A fitted model's guesses for possibly hypothetical materials (not simulated directly):

When Mg vacancy in Mg6Te2Se3O [I4mm] (in the growth that favours it most) is calculated with ML-r2SCAN+rVV10 with HSE06 band edges (remark: further charges may be stable), the formation energy with Fermi level at valence band top (charge +1) is 2.16 eV. We ran ML-r2SCAN+rVV10 with HSE06 band edges on Cl replacing S in Ba1 S3 Te1 [Pnma] (in the growth regime where the defect forms most readily) (remark: further charges may be stable) and found that its formation energy with Fermi level at valence band top (charge +1) is -0.17 eV. When interstitial H in PdAs2 [C2/c] (in the growth that favours it most) is calculated with ML-r2SCAN with HSE06 band edges (remark: further charges may be stable), the formation energy with Fermi level at valence band top (charge +1) is 0.98 eV. When antisite Ge on the Be sublattice in Be2 Ge1 P4 Si1 [I-4] (in the growth regime where the defect forms most readily) is calculated with ML-r2SCAN with HSE06 band edges (remark: further charges may be stable), the formation energy with Fermi level at valence band top (charge +1) is 0.54 eV.